amorphous hafnium aluminum oxynitride (Hf0.93Al0.07O0.296N1.113)
functional: ML-r²SCAN+rVV10
remark: a learned potential made the glass
Young's modulus (Y): 174 GPa

a-Mg0.42Al0.33Si0.25O1.42
functional: ML-r²SCAN+rVV10
remark: a learned potential made the glass
Young's modulus (Y): 114 GPa